A fitted model's guesses for possibly hypothetical materials:

When a dilute Ge impurity in Ru (ruthenium metal) (P6$_{3}$/mmc) is calculated with ML-DFT (r2SCAN), the heat of solution from its element is 0.2 eV.
We ran ML-DFT (r2SCAN) on InPt$_{4}$Ca$_{2}$Ge$_{3}$ (P$\bar{4}$m2) and found that its estimated band gap is 0.0 eV.
When Al$_{20}$LuGd$_{11}$O$_{48}$ (F222) is calculated with ML-hybrid DFT (HSE06), the electronic permittivity is 3.5.
When the ScOBr homobilayer is calculated with ML-r2SCAN+rVV10 (remark: this method failed a lab check), the work of separation is 0.21 J/m².
When amorphous Si$_{22.1}$Ti$_{12.28}$La$_{0.7}$O$_{55.19}$N$_{9.74}$ is calculated with ML-DFT (r2SCAN) (remark: a learned potential made the glass), the formation energy is -2.6 eV/atom.
When Be2SSe (I-42d) (temperature: 300) is calculated with ML-r2SCAN+rVV10, the mean lattice thermal conductivity with one isotope of each element at 300 K by the Boltzmann equation in r2SCAN is 73 W/(m K).
When zinc oxide (0001)A (P6$_{3}$mc) covered by ScAl$_{3}$N$_{4}$ (010) (Cm) [wurtzite (11-20)] is calculated with ML-r2SCAN+rVV10 with HSE06 band edges, the valence offset (film less substrate) is 0.3 eV.
We ran ML-hybrid DFT (HSE06) on Ca3ReN3 (P63/m) and found that its energy of formation is -0.8 eV per atom.
We ran ML-HSE06+SOC on the In$_{0.3125}$Ga$_{0.6875}$P$_{0.5625}$Sb$_{0.4375}$/In$_{x}$Al$_{1-x}$P (x = 0.8125) interface grown on Ge(110) (remark: this method failed a lab check) and found that its hole barrier from the first layer into the second is 0.9 eV.
We ran ML-DFT (r2SCAN) on NbNa$_{4}$O$_{4}$ (I$\bar{4}$2m) and found that its estimated band gap is 0.0 eV.
When a (110) slab of Au$_{3}$NiO$_{6}$ (C2/c) is calculated with ML-r2SCAN+U, the ionization potential is 6.9 eV.
When Ca2MgO3 (Fm-3m) is calculated with ML-DFT (r2SCAN), the hole mass is 1.7 m_e.
We ran ML-r2SCAN+rVV10 with HSE06 band edges on a film of palladium (111) (Fm$\bar{3}$m) on tin monoxide (001) (P4/nmm) (remark: this method failed a lab check) and found that its electron barrier is 0.0 eV.
We ran ML-hybrid DFT (HSE06) on amorphous Si-Al-Sc-O (cation ratio Si:Al:Sc = 53:37:10) (remark: a learned potential made the glass) and found that its estimated gap with tail states is 5.6 eV.
We ran an ML model of a dielectric-dependent hybrid+SOC on β-AlIn0.25Ga0.75O3/β-Ga2O3 on β-Al0.5In0.5GaO3(010) (remark: this method failed a lab check) and found that its hole barrier from the first layer into the second is -0.1 eV.
When the (10-10) surface of HoHSe (P-6m2) is calculated with an ML model of the study of adsorption in HSE06+D4 (starting from r2SCAN's structures), the adsorption energy of S by HSE06+D4 is -0.9 eV.
We ran ML-DFT (r2SCAN) on VCuO$_{3}$ (R$\bar{3}$) and found that its electronic permittivity by r2SCAN is 18.
We ran ML-DFT (r2SCAN) on a neutral oxygen vacancy (VO) in CdLa$_{2}$O$_{4}$ (C2/m) (O-rich conditions) and found that its defect formation energy is 3.8 eV.
When PtIrRhBa (Pbcm) is calculated with ML-DFT (r2SCAN), the energy of formation is -0.3 eV per atom.
When a substitutional niobium impurity at the tungsten site (NbW) in SrWO$_{4}$ (strontium tungsten oxide) (I4$_{1}$/a) is calculated with ML-DD-RSH-CAM (remark: further charges may be stable), the transition level above valence band (0/-1) is 2.9 eV.
We ran an ML model of the study of a defect (r2SCAN, against HSE06's band edges) on interstitial hydrogen ($\mathrm{H_{i}}$) in ordered Ge$_{0.75}$Si$_{0.25}$ (P$\bar{4}$m2) (remark: further charges may be stable) and found that its defect's formation energy in mid-gap, under the growth that favours it is 2.1 eV.
We ran ML-r2SCAN+D3 on amorphous silicon-antimony-sulfur (13 at.% Si, 20 at.% Sb and 67 at.% S) (remark: a learned potential made the glass) and found that its formation energy is -0.4 eV/atom.
When TlMn$_{2}$Ca$_{4}$ (I4$_{1}$/amd) is calculated with ML-r2SCAN, from the Fermi surface, the mean plasma frequency is 1.9 eV.
When a neutral O vacancy in Li3Ti3O8 (C2/c) (O-rich) is calculated with ML-DFT (r2SCAN), the defect formation energy is -0.2 eV.